Approximate values: calculated results with some random noise added.

The value we adopt for the approximate HSE06 + spin-orbit coupling shift of the electron barrier of the Al dopant occupying Si site 1 in layer 2 of an amorphous Ti0.33(Si,Ge)0.67 contact to Si0.5Ge0.5 (2 Ge and 2 Si nearest neighbors, sample 3) is 0.40 eV.
With approximate r2SCAN (VASP, relaxed, k points: 4), the shift of the electron barrier for the phosphorus impurity occupying germanium site 4 in plane 3, surrounded by 2 Ge and 2 Si, at an amorphous Ti0.50(Si,Ge)0.50 contact on Si0.5Ge0.5 (sample 1) is -0.45 eV.
According to approximate r2SCAN (VASP, unrelaxed), the shift of the electron barrier for Sn substituting for Ge in plane 2 (site 2, 4 Ge neighbors) at the a-Ti0.50Ge0.50/Ge interface, sample 1 equals about 0.16 eV.
For As substituting for Si in the film (site 23, 7 Ti and 2 Si neighbors) of the amorphous Ti0.50Si0.50/Si contact (wide sample 7), approximate r2SCAN (Ansatz, on VASP's structure) gives the shift of the electron barrier as about -0.05 eV.
For an amorphous Ti0.50Si0.50 contact on Si (sample 11) with C in place of the Si atom at site 1 in the film (adjacent to 6 Ti and 2 Si), the approximate HSE06 + spin-orbit coupling shift of the electron barrier is about -0.1 eV.
In the approximate r2SCAN (VASP, relaxed, k points: 4, spin orbit: False) description of Sn substituting for Si in plane 4 (site 1, 4 Si neighbors) at the a-Mo0.33Si0.67/Si interface, sample 3, the shift of the electron barrier is -0.02 eV.
[approximate HSE06 + spin-orbit coupling] The shift of the electron barrier for Al for Si in plane 5 (site 2, with 4 Si as neighbours) at a contact of amorphous Ti0.50Si0.50 on Si, sample 20 is 1.14 eV.
Approximate r2SCAN (VASP, relaxed) shift of the electron barrier for the Si0.5Ge0.5/amorphous Ti0.50(Si,Ge)0.50 contact (sample 16) with Ge replaced by P at site 4 of layer 1 (nearest neighbours: 2 Ti, 3 Ge): -0.14 eV.
For Sb substituting for Si in plane 5 (site 1, 4 Si neighbors) at the a-Ti0.50Si0.50/Si interface, sample 14, we find the approximate r2SCAN (VASP, relaxed) shift of the electron barrier to be -0.59 eV.
